Machine-learning estimates, not calculations

tetragonal FePt(100)/hexagonal WN(10-12) junction by surrogate r²SCAN+rVV10 -> work of separation 4.52 J/m²
rock-salt PaN(100)/tetragonal Mo2B(001) junction by surrogate r²SCAN+rVV10 -> work of separation 3.51 J/m²
Fm-3m Ir(111) on Pnma YScO3(110) by surrogate r²SCAN+rVV10 (remark: this method failed a lab check: work of separation) -> work of separation 1.59 J/m²
tetragonal HfO2(100)/orthorhombic Y3GaO6(110) junction by surrogate r²SCAN+rVV10 -> work of separation 2.12 J/m²
I4/mmm MoSi2(110) on R-3m Bi4Te3(10-14) by surrogate r²SCAN+rVV10 (remark: this method failed a lab check: work of separation) -> work of separation 1.4 J/m²
I4/mcm Zr2Ni(101) on P4/mbm Nb3B2(100) by surrogate r²SCAN+rVV10 -> work of separation 4.43 J/m²
perovskite Ti3AlN(110)/pyrite-type PtAs2(100) junction by surrogate r²SCAN+rVV10 (remark: this method failed a lab check: work of separation) -> work of separation 3.46 J/m²
rhombohedral Ni3Se2(01-12)/cubic SrTl(100) junction by surrogate r²SCAN+rVV10 -> work of separation 1.88 J/m²
Fd-3m YIr2(111) on Cmcm BaPd(010) by surrogate r²SCAN+rVV10 -> work of separation 2.14 J/m²
rock-salt KF(100)/trigonal AgScSe2(10-14) junction by surrogate r²SCAN+rVV10 -> work of separation 0.45 J/m²
orthorhombic BaAg2(011)/hexagonal ZrB2(10-11) junction by surrogate r²SCAN+rVV10 -> work of separation 1.79 J/m²
Cmc21 Al4CO4(010) on Fm-3m MgO(100) by surrogate r²SCAN+rVV10 -> work of separation 0.71 J/m²
trigonal IrGe4(10-11)/monoclinic Ni3Sn4(001) junction by surrogate r²SCAN+rVV10 -> work of separation 1.66 J/m²
P42/mnm MgF2(110) on Pnma SrZnO2(001) by surrogate r²SCAN+rVV10 -> work of separation 1.09 J/m²
tetragonal TaO2(100)/rock-salt TbAs(100) junction by surrogate r²SCAN+rVV10 -> work of separation 0.91 J/m²
β′-TaRu(101)/trigonal Sc2C(10-10) junction by surrogate r²SCAN+rVV10 -> work of separation 2.82 J/m²